Estimated by a model fitted to DFT

* monoclinic HfO2, Cd_Hf-P_Hf complex: ML-HSE06 (remark: shallow levels aren't counted) transition level above valence band (-3/-5) 5.48 eV
* wurtzite AlN, interstitial Na immediately neighbouring an interstitial Na atom: estimated HSE06 (remark: shallow levels aren't counted) E(+2/0) − E_VBM 4.7 eV
* diamond cubic Si, interstitial K in the first coordination shell of one H atom in an interstitial position: ML-predicted HSE06 (remark: shallow levels aren't counted) E(+2/0) − E_VBM 0.19 eV
* cubic Y2O3 (space group Ia-3), 1NN complex of Ga on the Y sublattice with Li at an interstitial site: ML-estimated HSE06 (remark: shallow levels aren't counted) transition level above valence band (+1/-1) 4.66 eV
* beta-Si3N4 (space group P63/m), nearest-neighbour configuration of the Zr_Si substitutional defect and Re at a site normally held by Si: surrogate HSE06 (remark: shallow levels aren't counted) position of the +1/0 level above the VBM 2.73 eV
* wurtzite GaN, interstitial Be and a single Be interstitial side by side: ML-HSE06 (remark: shallow levels aren't counted) +2/+1 charge-state transition energy above the VBM 3.04 eV
* rutile (TiO2), Re_Ti-K_i pair: ML-predicted HSE06 (remark: shallow levels aren't counted) ε(+1/0) − E_V 3.2 eV
* 4H-SiC, nearest-neighbor pair of interstitial cobalt and a vacancy on the silicon site: ML-estimated HSE06 (remark: shallow levels aren't counted) 0/-1 level, VBM-referenced 1.83 eV